{"compound": "orthorhombic CsTcBrF3", "space_group": "Ama2", "method": "ML-r2SCAN with spin–orbit coupling", "r²SCAN energy gap with spin-orbit interaction [eV]": 1.32}
{"compound": "trigonal Na2Al14Si3Sb3Te13", "space_group": "P3m1", "method": "ML-r2SCAN with spin–orbit coupling", "r²SCAN energy gap with spin-orbit interaction [eV]": 0.36}
{"compound": "GeSCl", "space_group": "Immm", "method": "ML-r2SCAN with spin–orbit coupling", "r²SCAN energy gap with spin-orbit interaction [eV]": 1.61}
{"compound": "BiScSe3", "space_group": "C2", "method": "ML-r2SCAN with spin–orbit coupling", "r²SCAN energy gap with spin-orbit interaction [eV]": 0.73}
{"compound": "tetragonal TiSn2Se4", "space_group": "P42/mbc", "method": "ML-r2SCAN with spin–orbit coupling", "r²SCAN energy gap with spin-orbit interaction [eV]": 0.20}
{"compound": "orthorhombic Ga4Mo3Se12Br3O", "space_group": "Cmcm", "method": "ML-r2SCAN with spin–orbit coupling", "r²SCAN energy gap with spin-orbit interaction [eV]": 0.86}
{"compound": "monoclinic Rb2Pu2HfS6", "space_group": "C2/m", "method": "ML-r2SCAN with spin–orbit coupling", "r²SCAN energy gap with spin-orbit interaction [eV]": 0.64}
{"compound": "tetragonal Fr2KNbSe4", "space_group": "I-42m", "method": "ML-r2SCAN with spin–orbit coupling", "r²SCAN energy gap with spin-orbit interaction [eV]": 2.04}
{"compound": "orthorhombic CsDyZnTe3", "space_group": "Cmcm", "method": "ML-r2SCAN with spin–orbit coupling", "remark": "4f levels left out", "r²SCAN energy gap with spin-orbit interaction [eV]": 1.52}
{"compound": "cubic magnesium iodate (Mg(IO3)2)", "space_group": "Pa-3", "method": "ML-r2SCAN with spin–orbit coupling", "r²SCAN energy gap with spin-orbit interaction [eV]": 4.25}
{"compound": "monoclinic K3GeTe3", "space_group": "C2/m", "method": "ML-r2SCAN with spin–orbit coupling", "r²SCAN energy gap with spin-orbit interaction [eV]": 1.53}
{"compound": "triclinic ErC4O2N2H10Cl2", "space_group": "P-1", "method": "ML-r2SCAN with spin–orbit coupling", "remark": "4f levels left out", "r²SCAN energy gap with spin-orbit interaction [eV]": 4.82}